A Mg vacancy defect in Mg₃Be₄Ge₃Te₉Se in C2 was studied in ML-HSE06 (remark: further charges may be stable), where its charge-state transition level (-1/0) referenced to the VBM equals 0.21 eV. Sr substituting for Sc in BiScTe₃ in R3m was studied in ML-HSE06 (remark: further charges may be stable), where its charge-state transition level (-1/0) referenced to the VBM equals 0.00 eV. Within ML-r2SCAN+rVV10 with HSE06 band edges, Sb substituting for Ge in Ag₂CdGeTeSe₃ in Cm (remark: further charges may be stable) is found to have a charge-state transition level (-1/0) referenced to the VBM of 0.74 eV. N substituting for S in carbon bisulfide (CS₂) in Ibam was studied in ML-r2SCAN+rVV10 with HSE06 band edges (remark: further charges may be stable), where its charge-state transition level (-1/0) referenced to the VBM equals 1.47 eV. Within ML-r2SCAN with HSE06 band edges, a F vacancy defect in Eu₇Cl₂F₁₂ in P6̄ (remark: further charges may be stable) is found to have a charge-state transition level (-1/0) referenced to the VBM of 2.89 eV. Within ML-HSE06, interstitial H in Rb2MgH2F2 in I4/mmm (remark: further charges may be stable) is found to have a charge-state transition level (-1/0) referenced to the VBM of 3.22 eV. Within ML-r2SCAN with HSE06 band edges, a Se vacancy defect in Li₂MgSnSe₄ in I4̄ (remark: further charges may be stable) is found to have a charge-state transition level (-1/0) referenced to the VBM of 2.73 eV. Within ML-r2SCAN+rVV10 with HSE06 band edges, Ca substituting for Y in YAgTe₂ in P4̄2₁m (remark: further charges may be stable) is found to have a charge-state transition level (-1/0) referenced to the VBM of 0.00 eV. Te on Al's site in ZnAl2Te4 in I-4 was studied in ML-HSE06 (remark: further charges may be stable), where its charge-state transition level (-1/0) referenced to the VBM equals 1.30 eV. V vacancy in BaAg2ZnV2O8 in P-3 was studied in ML-HSE06 (remark: further charges may be stable), where its charge-state transition level (-1/0) referenced to the VBM equals 1.88 eV. Li substituting for Fe in Cu₂FeSiSe₂S₂ in C2 was studied in ML-r2SCAN with HSE06 band edges (remark: further charges may be stable), where its charge-state transition level (-1/0) referenced to the VBM equals 0.28 eV. A Pd vacancy defect in Pd₂SiSe₄ in I422 was studied in ML-r2SCAN with HSE06 band edges (remark: further charges may be stable), where its charge-state transition level (-1/0) referenced to the VBM equals 0.52 eV.